Learned estimates of DFT results for materials that may not exist (not simulated directly)

When a Ga antisite on the Lu site in triclinic Lu₅GaS₉ (space group P-1) is calculated with ML-hybrid DFT (HSE06) (remark: further charges may be stable), the transition level above valence band (0/-1) is 2.67 eV.
We ran ML-DFT (r2SCAN) on monoclinic Nd₂Zn₁₇ (space group Cm) and found that its bulk modulus is 91 GPa.
When orthorhombic HfMn₆Ga₆ (space group Imm2) is calculated with ML-DFT (r2SCAN), the estimated band gap is 0.00 eV.
When orthorhombic Pr₃Mg₂Sn₃(1 1 1) surface (space group Cmcm) is calculated with ML-DFT (r2SCAN), the work function is 3.29 eV.
We ran ML-r²SCAN+rVV10 on amorphous As27La12Si16S45 (remark: a learned potential made the glass) and found that its formation energy is -0.68 eV/atom.
When Ba7Ti(AlO3)6 (space group R-3) is calculated with ML-DFT (r2SCAN), the hole mass is 12.4 m_e.
We ran ML-RPBE on the (11-20) surface of Mg2ZnSb2 (space group P3m1) and found that its adsorption energy of H by RPBE is 0.35 eV.
We ran ML-r²SCAN+rVV10 on triclinic BaSrMgAsN (space group P-1) and found that its estimated band gap is 1.16 eV.
When Ge/AlAs0.125P0.875 on GaAs(001) is calculated with ML-HSE06 + SOC (remark: this method failed a lab check), the hole barrier from the first layer into the second is 1.49 eV.
When a neutral O vacancy defect in monoclinic VO (space group P2₁/c) (O-rich) is calculated with ML-DFT (r2SCAN), the defect formation energy is 5.75 eV.
When a neutral Cl vacancy in Rb2ThCl8 (space group C2/m) (Cl-rich) is calculated with ML-r²SCAN+rVV10, the defect formation energy is 1.39 eV.
When tetragonal Nb₃Ga₆Cu₈Bi₂O₅ (space group P4/nmm) is calculated with ML-r²SCAN+rVV10, the shear modulus is 40.2 GPa.
When monoclinic Ca₂AgScTe₄ (space group P2/m) is calculated with ML-hybrid DFT (HSE06), the estimated band gap is 0.94 eV.
We ran ML-DFT (r2SCAN) on rhombohedral Hf₃Cd₄B₄ (space group R-3m) and found that its plasma frequency is 4.28 eV.
We ran ML-r²SCAN+rVV10 on cubic Ca₄Au₃Sb (space group Im-3m) and found that its bulk modulus is 56 GPa.
We ran ML-hybrid DFT (HSE06) on orthorhombic Au₃VO₄ (space group Cccm) and found that its estimated band gap is 1.60 eV.